Rough figures, taken from calculations and perturbed at random

## bixbyite Y2O3, Ca substituting for Y
approximate HSE06 results
thermodynamic charge transition level (0/-1) from the valence band: 0.79 eV

## HfZrO4 [Pc], complex of Ga replacing a Hf atom and Ta at a Hf site, an ordered alloy
approximate HSE06 results
remark: some electrons of Ga_Hf–Ta_Hf(-4) may be the host's own; the host may rearrange around Ga_Hf–Ta_Hf(-4)
transition level for -2/-4 relative to the VBM: 5.12 eV

## polar orthorhombic HfO2, 1NN complex of one Ti atom in place of a host Hf atom with one Sc atom in place of a host Hf atom
approximate HSE06 results
remark: some electrons of Sc_Hf–Ti_Hf(-6) may be the host's own; Sc_Hf–Ti_Hf(-6) may not be converged
energy of the -3/-6 transition above the valence band top: 6.19 eV